Surrogate-model predictions

When the Cd_Si-C_Si associate in β-N4Si3 [P6_3/m] is calculated with ML-estimated HSE06 hybrid DFT (remark: shallow levels aren't counted), the transition level above valence band (0/-1) is 1.14 eV.
We ran surrogate HSE06 hybrid DFT on the complex formed by an interstitial lithium atom and vanadium on a lattice site in Ge (remark: shallow levels aren't counted) and found that its transition level above valence band (+2/0) is 0.07 eV.
When the Pd_Si-In_Si associate in Si is calculated with ML-HSE06 hybrid DFT (remark: shallow levels aren't counted), the transition level above valence band (0/-1) is 0.76 eV.
We ran ML-HSE06 hybrid DFT on the C_i-Hf_C associate in cubic C [Fd-3m] (remark: shallow levels aren't counted) and found that its transition level above valence band (0/-1) is 3.43 eV.
When the Sr_Zr-Cd_Zr associate in baddeleyite (O2Zr) is calculated with surrogate HSE06 hybrid DFT (remark: shallow levels aren't counted), the transition level above valence band (-2/-4) is 2.13 eV.
When Cu on Hf's site next to S on O's site in monoclinic HfO2 [P21/c] is calculated with ML-HSE06 hybrid DFT (remark: shallow levels aren't counted), the transition level above valence band (+3/+1) is 1.88 eV.
We ran ML-HSE06 hybrid DFT on the Fe_i-F_i associate in 4H-CSi [P6_3mc] (remark: shallow levels aren't counted) and found that its transition level above valence band (+2/+1) is 0.17 eV.
We ran ML-predicted HSE06 hybrid DFT on the Li_i-C_La associate in hexagonal La2O3 (remark: shallow levels aren't counted) and found that its transition level above valence band (+5/+4) is 0.21 eV.
We ran ML-HSE06 hybrid DFT on interstitial F next to interstitial Li in α-quartz SiO2 [P3221] (remark: shallow levels aren't counted) and found that its transition level above valence band (0/-2) is 7.61 eV.
We ran ML-predicted HSE06 hybrid DFT on Fe on Hf's site next to W on Si's site in HfSiO4 [I41/amd] (remark: shallow levels aren't counted) and found that its transition level above valence band (-3/-4) is 6.96 eV.
When the Zn_Si-Sn_Ge associate in zinc-blende GeSi (modeled as an ordered alloy) is calculated with ML-predicted HSE06 hybrid DFT (remark: shallow levels aren't counted), the transition level above valence band (0/-1) is 0.17 eV.
When Ca on Al's site next to Fe on Al's site in α-Al2O3 [R-3c] is calculated with ML-predicted HSE06 hybrid DFT (remark: shallow levels aren't counted), the transition level above valence band (-1/-2) is 4.8 eV.
When the F_i-Be_i associate in cubic O3Y2 is calculated with ML-predicted HSE06 hybrid DFT (remark: shallow levels aren't counted), the transition level above valence band (+2/+1) is 0.48 eV.
We ran ML-estimated HSE06 hybrid DFT on the Cu_i-Sn_Ga associate in GaN (remark: shallow levels aren't counted) and found that its transition level above valence band (+2/0) is 2.52 eV.
We ran ML-predicted HSE06 hybrid DFT on Ca on Mo's site next to Si on Mo's site in 2H-MoS2 [P63/mmc] (remark: shallow levels aren't counted) and found that its transition level above valence band (-2/-3) is 1.35 eV.
When the Mo_Ga-Cu_Ga associate in monoclinic Ga2O3 is calculated with surrogate HSE06 hybrid DFT (remark: shallow levels aren't counted), the transition level above valence band (+3/+2) is 0.72 eV.
When the Si_O-La_Zn associate in monoclinic GaInO4Zn [P2/m] (modeled as an ordered alloy) is calculated with ML-predicted HSE06 hybrid DFT (remark: shallow levels aren't counted), the transition level above valence band (+1/0) is 2.23 eV.
When the Na_i-H_i associate in rutile GeO2 [P4_2/mnm] is calculated with ML-estimated HSE06 hybrid DFT (remark: shallow levels aren't counted), the transition level above valence band (+2/0) is 3.61 eV.
When the Si_Be-Ca_Be associate in bromellite (BeO) is calculated with ML-predicted HSE06 hybrid DFT (remark: shallow levels aren't counted), the transition level above valence band (+2/0) is 6.24 eV.
When C on O's site next to interstitial Cl in rhombohedral LaAlO3 [R-3c] is calculated with ML-predicted HSE06 hybrid DFT (remark: shallow levels aren't counted), the transition level above valence band (+6/+5) is 1.21 eV.
We ran ML-HSE06 hybrid DFT on C on N's site next to Zr on B's site in h-BN [P63/mmc] (remark: shallow levels aren't counted) and found that its transition level above valence band (0/-1) is 5.08 eV.
When the Mo_Ti-Ga_Ti associate in rutile O2Ti [P4_2/mnm] is calculated with estimated HSE06 hybrid DFT (remark: shallow levels aren't counted), the transition level above valence band (+2/+1) is 0.2 eV.
When the Hf_Si-Cl_O associate in sinoite (N2OSi2) is calculated with estimated HSE06 hybrid DFT (remark: shallow levels aren't counted), the transition level above valence band (+1/-1) is 4.37 eV.
We ran ML-predicted HSE06 hybrid DFT on the H_i-Fe_i associate in monoclinic HfO4Zr [Pc] (modeled as an ordered alloy) (remark: shallow levels aren't counted) and found that its transition level above valence band (-1/-3) is 5.29 eV.